| Formula | Theory | Remark | Hole barrier from the first layer into the second [eV] |
|---|---|---|---|
| PbSnO3/YSc0.75In0.25O3, (001) orientation, at the in-plane lattice constant of BaSnO3 | an ML model of a dielectric-dependent hybrid with spin–orbit coupling | this method failed a lab check | 0.5 |
| β-Al0.5Ga1.5O3/β-AlIn0.5Ga0.5O3, (010) orientation, at the in-plane lattice constant of β-Ga2O3 | an ML model of a dielectric-dependent hybrid with spin–orbit coupling | this method failed a lab check | 0.1 |